Machine-learning estimates, not calculations

According to ML-r²SCAN+rVV10, orthorhombic Ti<sub>6</sub>Ge<sub>5</sub> (010)/tetragonal Mo<sub>2</sub>B (001) has a W<sub>sep</sub> of 4.12 J/m^2. At the ML-r²SCAN+rVV10 level, cubic Fe (110)/tetragonal ZnGeAs<sub>2</sub> (100) (remark: this method failed a lab check: work of separation) shows a W<sub>sep</sub> of 2.56 J/m^2. At the ML-r²SCAN+rVV10 level, hexagonal TiSe (10-10)/antifluorite K<sub>2</sub>S (111) (remark: this method failed a lab check: work of separation) shows a W<sub>sep</sub> of 0.22 J/m^2. At the ML-r²SCAN+rVV10 level, Hf(0001) on BaF2(110) (fluorite structure) (remark: this method failed a lab check: a work of adhesion's change between two substrates) shows a W<sub>sep</sub> of 0.82 J/m^2. According to ML-r²SCAN+rVV10, P63/mmc CuS(0001) on P63/mmc Cr2AlC(0001) has a W<sub>sep</sub> of 4.22 J/m^2. At the ML-r²SCAN+rVV10 level, P6222 TaGe2(0001) on R-3c InF3(0001) (remark: this method failed a lab check: work of separation) shows a W<sub>sep</sub> of 1.23 J/m^2. According to ML-r²SCAN+rVV10, tetragonal ZrSiS (001)/rutile-type RuO<sub>2</sub> (110) has a W<sub>sep</sub> of 0.72 J/m^2. At the ML-r²SCAN+rVV10 level, α-Ga (100)/D0a Cu<sub>3</sub>Al (100) shows a W<sub>sep</sub> of 2.29 J/m^2. According to ML-r²SCAN+rVV10, tetragonal SnO<sub>2</sub> (100)/cubic Na<sub>2</sub>Se (111) has a W<sub>sep</sub> of 0.62 J/m^2. At the ML-r²SCAN+rVV10 level, the rhombohedral BaSnF6(10-10)/tetragonal CaMoO4(001) interface shows a W<sub>sep</sub> of 0.57 J/m^2. At the ML-r²SCAN+rVV10 level, cubic Y<sub>2</sub>Ti<sub>2</sub>O<sub>7</sub> (110)/cubic CuI (110) shows a W<sub>sep</sub> of 0.36 J/m^2. According to ML-r²SCAN+rVV10, tetragonal GeO<sub>2</sub> (100)/cubic RbF (100) has a W<sub>sep</sub> of 0.22 J/m^2.